## non-crystalline Se-Si-P-Ag (19 at.% Si, 10 at.% P and 3 at.% Ag, balance Se)
ML-r²SCAN+rVV10 results
remark: a learned potential made the glass
E-modulus: 15 GPa

## non-crystalline AlSiBON (16.6 at.% Al, 14.8 at.% Si, 13.5 at.% B, 15.4 at.% O and 39.6 at.% N)
ML-r²SCAN+rVV10 results
remark: a learned potential made the glass
E-modulus: 189 GPa

## a-Zr-P-Ni (22 at.% P and 10 at.% Ni, balance Zr)
ML-DFT-r2SCAN results
remark: a learned potential made the glass; the modulus is about 15% above a fully relaxed glass's
E-modulus: 113 GPa

## non-crystalline Rb-C-O-Si (24 at.% C, 10 at.% O and 9 at.% Si, balance Rb, 2.309 g/cc)
ML-r²SCAN+rVV10 results
remark: a learned potential made the glass
E-modulus: 29 GPa

## non-crystalline S-Se-Nb (19 at.% Se and 16 at.% Nb, balance S)
ML-r²SCAN+rVV10 results
remark: a learned potential made the glass
E-modulus: 17 GPa

## non-crystalline Sb-Se-Al-Te (26 at.% Se, 25 at.% Al and 23 at.% Te, balance Sb)
ML-r²SCAN+rVV10 results
remark: a learned potential made the glass
E-modulus: 30 GPa

## non-crystalline SiZrON (21.6 at.% Si, 13.8 at.% Zr, 51.6 at.% O and 12.9 at.% N)
ML-r²SCAN+rVV10 results
remark: a learned potential made the glass
E-modulus: 106 GPa

## non-crystalline Si-P-N-H (22 at.% P, 21 at.% N and 18 at.% H, balance Si, 2.204 g/cc)
ML-r²SCAN+rVV10 results
remark: a learned potential made the glass
E-modulus: 89 GPa

## amorphous S59Zr23P18 oxide
ML-r²SCAN+rVV10 results
remark: a learned potential made the glass
E-modulus: 55 GPa

## non-crystalline titanium bismuth lead oxide (Pb/(Ti+Bi+Pb) = 0.16, Bi/(Ti+Bi+Pb) = 0.15)
ML-r²SCAN+rVV10 results
remark: a learned potential made the glass
E-modulus: 84 GPa

## non-crystalline zinc silicon tungsten oxide (Si/(Zn+Si+W) = 0.28, W/(Zn+Si+W) = 0.1)
ML-r²SCAN+rVV10 results
remark: a learned potential made the glass
E-modulus: 74 GPa

## non-crystalline S-Te-Sb (27 at.% Te and 3 at.% Sb, balance S)
ML-r²SCAN+rVV10 results
remark: a learned potential made the glass
E-modulus: 14 GPa